Rough figures, taken from calculations and perturbed at random.

We report the approximate HSE06 hybrid DFT metastable transition level below conduction band (+1/0) for a vacancy on the O sublattice in argutite (GeO2) as 1.20 eV.
The approximate r²SCAN (Ansatz, on a learned potential's structure, coarse mesh) number for the segregation energy per defect of a Σ3 twist (110) grain boundary in Mo with S for its tight atom is -1.0 eV.
Within approximate r²SCAN+rVV10, the work of separation for silicon(100) [Fd-3m] on a strontium pyrotantalate (010) [Cmcm] substrate comes to about 1.0 J/m².
Our approximate r2SCAN meta-GGA estimate of the free energy of segregation to grain boundaries for Ta with Hg in solid solution (450 K) is about -0.61 eV.
The predicted segregation energy per defect for a (31-40) grain boundary in ruthenium doped interstitially with oxygen at position 1, using approximate r2SCAN meta-GGA, is about -1.8 eV.
The solute-vacancy binding energy (positive if they attract) obtained with approximate r2SCAN meta-GGA for the Nb–vacancy pair moving on the Ta sublattice in bcc Ta (Im-3m) is about -0.04 eV.
For the upper bound on the migration barrier (in all three dimensions) of the Hf–vacancy pair moving on the Ge sublattice in rutile GeO2 (P4_2/mnm, -4 charge state), approximate r2SCAN meta-GGA yields 3.5 eV.
For HfS2 on Cu2WS4, approximate r²SCAN+rVV10 with HSE06 band edges gives the electron barrier from the lower sheet into the upper as about -0.76 eV.
Method: approximate HSE06 hybrid DFT; property: migration barrier (along [0 0 1]); structure: interstitial Pd (Pd_i) diffusion in rutile GeO2 (P4_2/mnm, neutral); value: about 0.74 eV.
Within the approximate HSE06 + SOC approximation, the segregation energy from the bulk for substitutional P on Si site 1 (2 Ge and 2 Si neighbors) in layer 3 of the a-Ti0.50(Si,Ge)0.50/Si0.5Ge0.5 interface (sample 6) takes the value about -0.9 eV.
The approximate r2SCAN meta-GGA functional places the top of the highest hop in which the guest moves for W migration by the vacancy mechanism in Cu (Fm-3m, fcc, on Cu's site, paired with a vacancy of Cu) at 0.9 eV.
Approximate HSE06 hybrid DFT puts the segregation energy (from the interior of Si) for the Si0.75Ge0.25/Si(110) heterojunction with S on an interfacial Ge or Si site (sheet concentration of 1.19×10¹⁴ atoms/cm²) (remark: the alloy is an ordered stand-in) at -0.10 eV.
Turning to Hf replacing Si complexed with a vacancy on the Si sublattice in beta-Si3N4 (remark: Hf_Si–v_Si(-4) may not be converged; Hf_Si–v_Si can rearrange into a lower defect), the approximate r2SCAN meta-GGA metastable transition level above valence band (-3/-4) amounts to 1.26 eV.
According to approximate r²SCAN (VASP, relaxed), the shift of the electron barrier for As_Si at the a-Ni0.50Si0.50/Si contact (plane 2, site 1, 4 Si neighbours, sample 3) equals about -0.53 eV.
In this work, the work of separation for antimony trisulfide (100) [Pnma] on a germanium(110) [Fd-3m] substrate at the approximate r²SCAN+rVV10 level is 0.9 J/m².
With approximate r2SCAN meta-GGA, the upper bound on the migration barrier (in all three dimensions) for interstitial Co (Co_i) diffusion in rutile GeO2 (P4_2/mnm, +3 charge state) (remark: At the highest saddle the closed shell isn't the lowest electronic state; If the spin changes on the way, to 4 unpaired electrons, the barrier in r2SCAN in the smaller cell could be as low as 1.75 eV; If the spin changes on the way, to 2 unpaired electrons, the barrier in r2SCAN could be as low as 1.59 eV; If the spin changes on the way, to 2 unpaired electrons, the barrier in HSE06 could be as low as 1.46 eV) is about 3.3 eV.
In the approximate HSE06 hybrid DFT description of Be on Ga's site next to interstitial Li in β-Ga2O3 (C2/m), the binding energy (positive if they attract) (between neutral defects) is about 4.15 eV.
